Output of a DFT surrogate for real and hypothetical materials (not calculations)

ML-r²SCAN run on CuGa2O2(VO4) in C2/c, (100) surface finished: IP = 5.5 eV
ML-r²SCAN+rVV10 run on amorphous Se55Zn45 (remark: a learned potential made the glass) finished: density ρ = 4.9 g cm⁻³
ML-r²SCAN+rVV10 run on tetragonal CaY2Se4 in I-42d finished: electron effective mass m* = 0.8 m_0
ML-r²SCAN+rVV10 with HSE06 band edges run on MoSi2(101)/Sr2ZnN2(001) contact (remark: this method failed a lab check) finished: electron barrier height = 1.2 eV
ML-r²SCAN+rVV10 with HSE06 band edges run on P4/mmm PdHg(111) on Fm-3m CdF2(110), fit 3 (remark: this method failed a lab check) finished: electron barrier height = 1.0 eV
ML-r²SCANh run on monoclinic Ba3Ga2B4As6 in P2/m finished: predicted band-gap energy = 1.1 eV
ML-HSE run on amorphous Si0.65Mg0.35OxNy (N/(N+O) = 0.08) (remark: a learned potential made the glass) finished: predicted energy gap including band tails = 4.8 eV
ML-r²SCAN run on Mn22N29 in C2/m finished: elastic shear modulus = 115 GPa
ML-r²SCAN+rVV10 with HSE06 band edges run on film of InS(010) on ScNiSb(100) finished: valence-band offset (InS minus ScNiSb) = -1.2 eV
ML-PBEsol + SOC run on cubic NiAsSe in P213 finished: electron-phonon resistivity at 300 K = 26 μΩ·cm
an ML model of the study of adsorption in HSE06 (starting from r²SCAN+rVV10's structures) run on tetragonal Ta2Ag(001) surface in P4/nmm finished: adsorption energy E_ads of S at the HSE06 level = -1.0 eV
ML-HSE run on orthorhombic GeP2 in Pna21 finished: high-frequency dielectric constant ε_∞ = 10
ML-r²SCAN+U run on Ni3WO6 in R3 finished: direction-averaged coefficient of linear thermal expansion (CLTE) at 300 K = 8 10⁻⁶/K
ML-r²SCAN+rVV10 run on amorphous Al44Sr9Te47 (remark: a learned potential made the glass) finished: modulus of elasticity in tension = 38 GPa
ML-r²SCAN run on Cr in Im-3m, dilute Bi solute finished: solution enthalpy referenced to the pure solute element = 3.0 eV
ML-r²SCAN run on orthorhombic TeNiAs in Pnma, pair of Ni_Te and Te_Ni antisite defects, charge: 0 finished: ΔE for site exchange of a nearby atom pair = 2.9 eV
ML-r²SCAN run on rhombohedral InGaB2Rh in R-3 finished: elastic shear modulus = 40 GPa
ML-HSE run on monoclinic Fe5H3ClCuSeS(001) surface in P21/c, from the bulk band edges finished: IP = 5.5 eV
ML-r²SCAN run on Y4SnS4 in C2/m finished: bulk modulus = 58 GPa
ML-r²SCAN run on cubic Pt6Zn2B in Fm-3m finished: bare plasma frequency ω_pl = 4.0 eV
ML-r²SCAN run on tetragonal Cu2ZnGeS4(101) surface in I-42m, from the bulk band edges finished: IP = 5.3 eV
an ML model of a dielectric-dependent hybrid + SOC run on SrHfxSn1−xO3 (x = 0.25)/PbTiO3 heterojunction (substrate: KNbO3(001)) (remark: this method failed a lab check) finished: valence-band offset (SrHf0.25Sn0.75O3 minus PbTiO3) = -1.8 eV
ML-r²SCAN run on orthorhombic MgAl2(112) surface in Fddd finished: work function = 3.9 eV
ML-GGA-PBEsol run on HfNiPd in P-6m2 finished: electron-phonon resistivity at 300 K = 22 μΩ·cm